## Zn₂Sn₄IOF₉ in C2, monoclinic
ML-r²SCAN results
E_form: -2.16 eV atom⁻¹

## In₂MoPdPtRh in C2/m, monoclinic
ML-r²SCAN results
bulk elastic modulus: 176 GPa

## crystalline HfTiN₂–ZrO₂ interface
ML-r²SCAN results
remark: a learned potential made the glass; this method failed a lab check
effective work function: 3.54 eV

## Pt₃Ga₄Si₄ in Ibam, orthorhombic
ML-GGA-PBEsol results
E_form: -0.40 eV atom⁻¹

## Ba₄AlInTe₂O₅ in C2, monoclinic, substitutional Mg impurity at the In site
an ML model of the study of a defect (r2SCAN+rVV10, against HSE06's band edges, with one trapped carrier's self-interaction removed) results
remark: further charges may be stable
defect formation energy E_f (E_F at midgap, most favorable chemical potentials): 0.10 eV

## amorphous In56Ge33Ga11 oxide
ML-r2SCAN+rVV10 results
remark: a learned potential made the glass
mass per unit volume: 5.93 g/cm^3

## Fe3Si on InGaAs2(001)
ML-r2SCAN with HSE06 band edges results
remark: this method failed a lab check
n-type Schottky barrier: -0.07 eV

## BaBr₂·2H₂O in C2/c, monoclinic
ML-r²SCAN results
remark: without LO-TO splitting
highest optical phonon frequency at Γ: 3663 cm⁻¹

## Y₂SiO₅(1̄11) (X2 oxyorthosilicate type)–Cu(111) interface
ML-r2SCAN+rVV10 results
remark: this method failed a lab check
work of separation W_sep: 0.99 J m-2

## Sr₂Y₂Se₅ in C2/m, monoclinic, temperature: 300
ML-r2SCAN+rVV10 results
average lattice thermal conductivity κ_L at 300 K without isotope scattering (Boltzmann transport equation, r2SCAN): 4.1 W m-1 K-1

## LiAs₃O₈ in C2/c, monoclinic, (110) facet, from the bulk band edges
ML-HSE results
valence band maximum below the vacuum level: 9.98 eV

## Cmc21 BaMgF4(010) on R-3m Sb(0001), fit 2
ML-r2SCAN+rVV10 results
remark: this method failed a lab check
work of separation W_sep: 0.30 J m-2

## amorphous SiO2/HfO2 with an oxide layer of 75% Ga and 25% Ca
ML-r²SCAN results
remark: a learned potential made the glass; this method failed a lab check; the HfO2 is largely crystalline
V_t shift: -0.215 V

## β-In0.25Ga1.75O3/β-Al0.75Ga1.25O3 on β-AlGaO3(010)
an ML model of a dielectric-dependent hybrid + spin-orbit coupling results
remark: this method failed a lab check
valence band offset ΔE_v (positive if lower in the second layer): 0.00 eV

## YNbO₄ in C2/m, monoclinic, Y vacancy
ML-r2SCAN with HSE06 band edges results
remark: further charges may be stable
E(+1/0) - E_VBM: 1.50 eV

## AgMgLaTe3 in Cm
ML-r²SCAN results
E_form: -1.12 eV atom⁻¹

## amorphous Si32Sb13Se39Te16
ML-r2SCAN+D3 results
remark: a learned potential made the glass
E_form: -0.18 eV atom⁻¹

## Co₃Sn₃Ge₁₂Te₁₇ in P2/m, monoclinic
ML-HSE results
predicted band-gap energy: 0.00 eV

## amorphous Sb57Ti38Sc5 oxide
ML-HSE results
remark: a learned potential made the glass
predicted band gap (tail states included): 3.82 eV

## HfSc₇AgPd₂Au₂ in P2/m, monoclinic
ML-r²SCAN results
free-carrier plasma frequency: 3.14 eV

## Ta₄VO₅(PO₄)₅ in P4/n, tetragonal
ML-r2SCAN+D4 results
bulk elastic modulus: 68 GPa

## CuAl₂PC₄ in I4̄2m, tetragonal
ML-r²SCAN results
modulus of rigidity (G): 121 GPa

## Al₄Cu₆Ge₅ in P4/m, tetragonal
ML-r²SCAN results
free-carrier plasma frequency: 5.17 eV

## SrTi₆O₁₃ in P1̄, triclinic, (100) facet, from the bulk band edges
ML-HSE results
valence band maximum below the vacuum level: 8.13 eV